Estimated by a model fitted to DFT

Compound & Theory & Remark & W_sep [J/m^2] \\
\hline
Fddd RuGa2(001) on P42/nmc HfO2(101) & ML-estimated r2SCAN+rVV10 & - & 1.09 \\
Pm-3m Ti3AlN(100) on Pnnm RuP2(101) & ML-estimated r2SCAN+rVV10 & this method failed a lab check: work of separation & 3.74 \\